Machine-learning estimates, not calculations

estimated r²SCAN+rVV10 run on cubic La(111) covered by IrGe4(10-11) finished: work of separation W_sep = 2.77 J/m^2
estimated r²SCAN+rVV10 run on DyH2(110) covered by Ta6S(001) finished: work of separation W_sep = 2.53 J/m^2
estimated r²SCAN+rVV10 run on CeO2(110) covered by Mo3Si(110) (remark: this method failed a lab check: work of separation) finished: work of separation W_sep = 2.89 J/m^2
estimated r²SCAN+rVV10 run on RbErO2(0001) covered by Sc2O2S(0001) finished: work of separation W_sep = 0.3 J/m^2
estimated r²SCAN+rVV10 run on C2/m TiO(001) on Pmc21 ScAlN2(100) [wurtzite (11-20)] (remark: this method failed a lab check: work of separation) finished: work of separation W_sep = 2.5 J/m^2
estimated r²SCAN+rVV10 run on Pt2Si(100) covered by Nb3B4(001) finished: work of separation W_sep = 3.98 J/m^2
estimated r²SCAN+rVV10 run on ScAs(100) covered by Cu(111) finished: work of separation W_sep = 1.9 J/m^2
estimated r²SCAN+rVV10 run on I41/amd Sn(100) on Pm-3m TmMg(110) finished: work of separation W_sep = 2.24 J/m^2